ML estimates for materials that may not exist (not simulated directly).

[ML-r2SCAN+rVV10] C13H14ClP in No. 4: predicted electronic band gap = 3.9 eV
[ML-r2SCAN+rVV10] SnSiSe3 in No. 11: predicted electronic band gap = 0.6 eV
[ML-r2SCAN+rVV10] Sr4Mn2Cu19W in Cmc21: predicted electronic band gap = 0.0 eV
[ML-r2SCAN meta-GGA] Pd4GaSi in No. 62: predicted electronic band gap = 0.0 eV
[ML-r2SCAN meta-GGA] SrY2Cu2O6 in No. 139: predicted electronic band gap = 0.5 eV
[ML-r2SCAN+rVV10] K2YUS4 in No. 10: predicted electronic band gap = 0.0 eV
[ML-r2SCAN+rVV10] Tl5BiSe4 in C2/m: predicted electronic band gap = 0.3 eV
[ML-r2SCAN+rVV10] La6SbP3S2 in No. 12: predicted electronic band gap = 0.0 eV
[ML-r2SCAN meta-GGA] disilver selenide (Ag2Se) in No. 164: predicted electronic band gap = 0.0 eV
[ML-r2SCAN meta-GGA] HfTi3In2 in P4/mmm: predicted electronic band gap = 0.0 eV
[ML-r2SCAN meta-GGA] Rh8AuB5 in No. 12: predicted electronic band gap = 0.0 eV
[ML-r2SCAN meta-GGA] Ca3Y9Ni2 in No. 71: predicted electronic band gap = 0.0 eV
[ML-r2SCAN meta-GGA] Zn4Te3S in No. 115: predicted electronic band gap = 1.5 eV
[ML-r2SCAN+rVV10] Ti6PtSn in No. 187: predicted electronic band gap = 0.0 eV
[ML-r2SCAN meta-GGA] RuRhGaSi in No. 216: predicted electronic band gap = 0.0 eV
[ML-r2SCAN meta-GGA] Sr3O2 in No. 59: predicted electronic band gap = 0.0 eV